Estimates, from a fitted model

Columns: ML-estimated surface electron affinity [electron volts]; ML-estimated characteristic Debye temperature [K]; ML-estimated bulk modulus K [GPa]; ML-estimated highest zone-centre phonon frequency [cm⁻¹]; ML-estimated melting point [kelvin]
KNa$_2$As | 1.74, 274, 24.0, 165, 953
EuMn$_2$Cl$_6$ | 3.39, 203, 27.0, 278, 898
orthorhombic SnGe$_2$H$_5$CI$_3$ (Amm2) | 3.65, 142, 12.9, 2312, 466
Sr$_3$PbO$_5$ | 2.74, 338, 91, 592, 1902
AsCsNa$_2$ | 1.37, 174, 19.7, 162, 871
Si0.9Sn0.1 | 4.22, 500, 88, 511, 1342
Zn$_{1.2}$Sn$_{0.8}$N$_2$ | 4.13, 461, 141, 680, 1623
Cs6Cr4S9 | 1.90, 176, 22.9, 423, 1272
cobalt(III) sulfide | 4.63, 454, 104, 403, 1317
CsK$_2$P | 0.87, 169, 17.7, 164, 851
Cu2SbH4GeSe3N | 3.85, 221, 29.3, 1819, 703
Pd$_{0.6}$Pt$_{0.4}$S$_2$ | 4.90, 256, 46.9, 385, 1143
lutetium(III) selenide | 3.22, 216, 55, 199, 2003
RbRuBr4 | 4.47, 117, 11.9, 270, 641
RuS$_{1.67}$O$_{0.3}$ | 4.58, 516, 193, 524, 1694
In$_{1.8765}$Al$_{0.2085}$S$_3$ | 4.82, 256, 58, 420, 1256
K$_{0.25}$Li$_{1.75}$Te | 1.79, 256, 24.7, 351, 1203
K$_2$NaP | 1.62, 254, 19.7, 221, 924
Rh$_2$Se$_3$ | 4.83, 302, 119, 276, 1376
Pt$_{0.97}$S$_{1.88}$Te$_{0.12}$ | 4.80, 246, 49.6, 356, 1262
Rb$_2$BeGa$_2$Ag$_4$S$_7$ | 3.24, 220, 40.1, 524, 1116
SrAgB3S6 | 3.24, 250, 29.7, 905, 1005
Mg2SbN3 | 3.11, 535, 116, 749, 1622
CsK$_6$Sn$_3$TeCl$_{21}$ | 3.93, 163, 13.3, 327, 724
ZnCu2SnO4 (P31) | 4.29, 350, 116, 691, 1336
Bi$_{1.25}$P$_{0.75}$S$_{0.53}$Se$_{2.47}$ | 4.39, 171, 35.1, 442, 848
WS$_{0.5}$Se$_{1.5}$ | 4.08, 240, 54, 403, 1609
WS$_8$Ir$_3$ | 4.77, 337, 139, 471, 1641
K$_2$NaInGa$_4$Sb$_6$ | 3.26, 186, 29.8, 240, 836
RbCdC$_3$S$_3$P$_3$ | 3.02, 172, 13.1, 1400, 648
Se$_{0.97}$Te$_{0.03}$ | 4.34, 153, 15.0, 246, 501
GeH6CNO3 | 2.15, 350, 21.1, 2970, 534